{"formula": "Sr2GeTe2S2", "sg": "P21/m", "xc": "ML-r²SCAN+rVV10 shifted to the HSE06 gap", "birefringence at 589 nm": 0.50}